Estimates, from a fitted model

# ML-estimated shear modulus [GPa]; ML-estimated volume per atom [Å³]; ML-estimated polycrystalline bulk modulus [GPa]; ML-estimated thermal conductivity [W m⁻¹ K⁻¹]
Cu(ClO3)2: 11.4 14.18 18.8 1.9
B2Fe3: 128 8.99 224 24
KBr0.94F0.06: 8.0 35.0 15.9 2.5
Na3La6Al2H5O13: 51 12.48 94 1.9
CoGe2S3: 30.2 18.53 43.3 3.1
Hf3SiC2: 134 14.26 197 29
YbPtMo2: 57 17.52 176 16
In0.96Ga0.04Sb: 22.3 33.9 47.1 7.6
Ir8Cr5: 190 13.54 276 37
MoNbFe: 88 14.80 235 15
TlSiH5: 7.8 13.57 13.2 1.4
Li0.3Na2.7FeF6: 24.3 12.51 46.7 2.6
Sb7Ru3: 76 21.6 113 7.4
YHo3O6: 68 14.81 149 6.6
Au0.1Ru0.9: 157 14.01 289 63
Ti3SiGe2: 87 15.63 139 7.6